Estimated by a model fitted to DFT

Q: What does estimated r2SCAN+rVV10 give for the R32 Ni3S2(10-11)/Fm-3m Pb(100) interface?
A: The interface separation energy is 1.05 J m-2.

Task: estimate the estimated r2SCAN+rVV10 result for the Pnma IrSi(011)/P4/mmm MnAl(001) interface.
Answer: interface separation energy 3.49 J m-2

Task: estimate the estimated r2SCAN+rVV10 result for the P42/mnm MnF2(100)/C2/m Sc2Si2O7(010) interface.
Answer: interface separation energy 0.88 J m-2

Q: What does estimated r2SCAN+rVV10 give for the Pm-3m TbMg(111)/Pm-3m YMg(110) interface?
A: The interface separation energy is 1.76 J m-2.

Q: What does estimated r2SCAN+rVV10 give for the Pm-3m SrMg(110)/I4/m Ti5Se4(110) interface?
A: The interface separation energy is 1.19 J m-2.

Q: What does estimated r2SCAN+rVV10 give for P6/mmm TiB2(0001) on 6H SiC(0001)A (remark: this method failed a lab check: work of separation)?
A: The interface separation energy is 5.45 J m-2.

Q: What does estimated r2SCAN+rVV10 give for the Fm-3m Pt(100)/P212121 GeF2(100) interface (remark: this method failed a lab check: work of separation)?
A: The interface separation energy is 1.11 J m-2.

Task: estimate the estimated r2SCAN+rVV10 result for the Pmmn RuB2(001)/Im-3m V(110) interface.
Answer: interface separation energy 4.94 J m-2

Task: estimate the estimated r2SCAN+rVV10 result for the Pm-3m LaCd(110)/P4/nmm TmOI(001) interface (remark: this method failed a lab check: work of separation).
Answer: interface separation energy 0.87 J m-2

Task: estimate the estimated r2SCAN+rVV10 result for the P-6m2 WC(10-10)/Pnnm InS(100) interface (remark: this method failed a lab check: work of separation).
Answer: interface separation energy 0.68 J m-2

Q: What does estimated r2SCAN+rVV10 give for Pm-3m Cu3Au(111) on P4/nmm SnO(001) (remark: this method failed a lab check: work of separation)?
A: The interface separation energy is 1.22 J m-2.

Task: estimate the estimated r2SCAN+rVV10 result for the P63/mmc Tc(10-10)/Pm-3m CoGa(110) interface.
Answer: interface separation energy 3.98 J m-2

Q: What does estimated r2SCAN+rVV10 give for the Pnma SrZnO2(001)/Fm-3m CeO2(111) interface?
A: The interface separation energy is 1.65 J m-2.

Q: What does estimated r2SCAN+rVV10 give for the Pm-3m CoGa(110)/P212121 BaGeO3(001) interface (remark: this method failed a lab check: work of separation)?
A: The interface separation energy is 0.57 J m-2.

Task: estimate the estimated r2SCAN+rVV10 result for the P63/mmc Ta4AlC3(0001)/Cmc21 Ge2ON2(110) interface (remark: this method failed a lab check: work of separation).
Answer: interface separation energy 2.98 J m-2

Task: estimate the estimated r2SCAN+rVV10 result for P3121 GaAsO4(01-12) on Pmc21 ScAlN2(110) [wurtzite (10-10)].
Answer: interface separation energy 2.08 J m-2

Q: What does estimated r2SCAN+rVV10 give for the F-43m ZnTe(110)/P21/c ZrO2(11-1) interface?
A: The interface separation energy is 0.52 J m-2.

Task: estimate the estimated r2SCAN+rVV10 result for P63/mmc Nb4AlC3(0001) on P6/mmm LaGa2(0001).
Answer: interface separation energy 3.55 J m-2

Q: What does estimated r2SCAN+rVV10 give for the R-3m CdCN2(01-12)/P63/mmc BN(0001) interface?
A: The interface separation energy is 0.38 J m-2.

Task: estimate the estimated r2SCAN+rVV10 result for the P4/nmm TaMoN(001)/Pmn21 Cu2HgSiS4(010) interface (remark: this method failed a lab check: work of separation).
Answer: interface separation energy 1.15 J m-2

Q: What does estimated r2SCAN+rVV10 give for the P43212 Cu2S(102)/R-3m YOF(01-12) interface?
A: The interface separation energy is 0.72 J m-2.

Task: estimate the estimated r2SCAN+rVV10 result for the Pm-3n Nb3Sn(110)/F-43m HfPdSn(110) interface (remark: this method failed a lab check: work of separation).
Answer: interface separation energy 3.8 J m-2

Q: What does estimated r2SCAN+rVV10 give for P42/mnm MoO2(101) on I-42d SiO2(101) (remark: this method failed a lab check: work of separation)?
A: The interface separation energy is 2.79 J m-2.

Q: What does estimated r2SCAN+rVV10 give for the Aem2 Ta3S2(010)/P42/mnm IrO2(100) interface?
A: The interface separation energy is 2.19 J m-2.

Task: estimate the estimated r2SCAN+rVV10 result for Os(0001) on ScB2(10−11) (aluminium diboride structure) (remark: this method has passed no lab check, and failed one on pairs that react).
Answer: work of interfacial separation per unit area 4.05 J m-2

Task: estimate the estimated r2SCAN+rVV10 result for the P63/mmc Er(0001)/Pm-3n Nb3Au(100) interface.
Answer: interface separation energy 3.38 J m-2

Task: estimate the estimated r2SCAN+rVV10 result for Ca(001) on top of Mo-terminated SrMoO3(001) (cubic perovskite structure) (remark: this method has passed no lab check, and failed one on pairs that react).
Answer: work of interfacial separation per unit area 1.76 J m-2

Task: estimate the estimated r2SCAN+rVV10 result for Pm-3n Nb3Sn(100) on F-43m InP(100) (remark: this method failed a lab check: work of separation).
Answer: interface separation energy 3.06 J m-2

Q: What does estimated r2SCAN+rVV10 give for the Pm-3m LuPd(110)/P-3m1 Co2AlSi2(01-11) interface?
A: The interface separation energy is 2.85 J m-2.

Q: What does estimated r2SCAN+rVV10 give for the I4/mmm In(110)/Pna21 BiInO3(010) interface (remark: this method failed a lab check: work of separation)?
A: The interface separation energy is 0.88 J m-2.

Task: estimate the estimated r2SCAN+rVV10 result for the Cmcm TaB(010)/Pm-3m NbRh3(110) interface.
Answer: interface separation energy 5.78 J m-2

Task: estimate the estimated r2SCAN+rVV10 result for Li(110) on top of La2SiO5(100) (X1 oxyorthosilicate structure) (remark: this method failed a lab check: a work of adhesion's change between two substrates).
Answer: work of interfacial separation per unit area 1.04 J m-2